Estimates, from a fitted model

# ML-estimated bandgap [eV]; ML-estimated θ_D [K]; ML-estimated low-frequency dielectric constant; ML-estimated heat of formation [eV/atom]
AgF13Lu4 6.50 316 9.7 -3.9
InKRuS4 1.26 201 10.8 -0.79
CdAg1.98Tl0.02P2S6 2.49 209 10.8 -0.38
Cd0.92Zn0.08Te 1.56 164 10.2 -0.51
Si0.02Ge0.98 0.74 367 16.3 -0.03
Ca0.79Ge0.21Se 2.28 289 21.3 -1.8
Cu2ZnGe0.38Si0.62S4 2.54 353 8.9 -0.65
Ba1.724H2.447Cl0.75Br0.25 3.21 238 9.9 -1.3
CaIr0.37Pt0.63O3 0.61 376 12.9 -1.9
GaAs0.44P0.56 (F-43m) 2.02 389 11.8 -0.47
CsNbSeO6 3.55 293 17.0 -1.9
CsB2Ag3Te5 1.73 123 9.8 -0.16
Na2CdGeS4 2.93 236 9.0 -1.0
VMg2YO6 (P-1) 3.31 549 11.2 -3.1
Mg0.34Mn0.66GeN2 2.69 558 11.2 -0.54
Si0.49Sn0.51 0.86 331 14.9 0.04